{"formula": "PdBe", "sg": "P3, No. 143", "xc": "ML-r2SCAN", "mean linear CTE at 300 K [×10⁻⁶ K⁻¹]": 11.0}
{"formula": "Ca3YMnCo", "sg": "I4mm, No. 107", "xc": "ML-r2SCAN, quasi-harmonic to first order", "r2SCAN-calculated average linear thermal expansivity at T = 300 K [×10⁻⁶ K⁻¹]": 16.0}
{"formula": "YbIrGa", "sg": "I41md, No. 109", "xc": "ML-r2SCAN, quasi-harmonic to first order", "r2SCAN-calculated average linear thermal expansivity at T = 300 K [×10⁻⁶ K⁻¹]": 9.7}
{"formula": "CsSrTaS4", "sg": "P21/m, No. 11", "xc": "ML-r2SCAN", "mean linear CTE at 300 K [×10⁻⁶ K⁻¹]": 22.6}